Estimates for ideal, clean interfaces

With ML-predicted r2SCAN+rVV10, we obtain for Nb3Au(100) [Pm-3n]/ZnSnAs2(100) [I-42d] (remark: this method failed a lab check: work of separation) a work of separation per unit area of 3.11 J m⁻².
With ML-predicted r2SCAN+rVV10, we obtain for Ir(001)/TiSi2(111) (C49 structure) (remark: this method has passed no lab check, and failed one on pairs that react) an interface separation energy of 4.74 J m⁻².
With ML-predicted r2SCAN+rVV10, we obtain for Fm-3m LuS(100) on I4/mmm Ba2HfS4(001) (remark: this method failed a lab check: work of separation) a work of separation per unit area of 0.81 J m⁻².
Calculations on Pd(111) [Fm-3m]/GaGeTe(0001) [R-3m] with ML-predicted r2SCAN+rVV10 (remark: this method failed a lab check: work of separation) yield a work of separation per unit area of 1.26 J m⁻².
With ML-predicted r2SCAN+rVV10, we obtain for Im-3m K(110) on I4/mcm W2B(211) a work of separation per unit area of 1.19 J m⁻².
With ML-predicted r2SCAN+rVV10, we obtain for SrRuO3(010) [Pnma]/YSi(111) [Cmcm] a work of separation per unit area of 3.95 J m⁻².
Calculations on HfSi(001) [Pnma]/YCo5(10-10) [P6/mmm] with ML-predicted r2SCAN+rVV10 yield a work of separation per unit area of 4.17 J m⁻².
With ML-predicted r2SCAN+rVV10, we obtain for Ni3Si(111) [Pm-3m]/MoSi2(101) [I4/mmm] a work of separation per unit area of 4.09 J m⁻².
Calculations on VNi3(112) [I4/mmm]/TlBiTe2(10-14) [R-3m] with ML-predicted r2SCAN+rVV10 (remark: this method failed a lab check: work of separation) yield a work of separation per unit area of 2.33 J m⁻².
With ML-predicted r2SCAN+rVV10, we obtain for Ag3Sn(001) [Pmmn]/BaPd(111) [Cmcm] a work of separation per unit area of 1.51 J m⁻².
With ML-predicted r2SCAN+rVV10, we obtain for Al(110) [Fm-3m]/BeTe(111)B [F-43m] (remark: this method failed a lab check: work of separation) a work of separation per unit area of 0.95 J m⁻².
With ML-predicted r2SCAN+rVV10, we obtain for Pnma Pt3Ge2(101) on Pm-3m ZrRu(100) a work of separation per unit area of 4.2 J m⁻².